Learned estimates of DFT results for materials that may not exist (not simulated directly)

With ML-DFT-r2SCAN, we obtain for Cu2CSe3 (space group C2) an orientation-averaged linear expansion coefficient α(300 K) of 13.7 ppm/°C.
With an ML model of the study of adsorption in HSE06 (starting from r2SCAN's structures), we obtain for the (170) surface of Hf3SiN (space group Cmcm) a HSE06 adsorption energy of O of -3.39 eV.
Calculations on tetragonal LaOF(101) with an orthorhombic W2C(101) overlayer with ML-r2SCAN+rVV10 with HSE06 band edges (remark: this method failed a lab check) yield an n-SBH of 2.67 eV.
With ML-RPBE, we obtain for the (111) La2Pd2PtO2 surface (space group Cc) a vacuum work function of 3.19 eV.